Estimates from a network trained on simulations for materials that may not exist

- amorphous SiO2/HfO2 with an oxide layer of 50% Ga and 50% Sc: ML-r²SCAN (remark: a learned potential made the glass; this method failed a lab check; the HfO2 is largely crystalline) Vt shift -0.034 V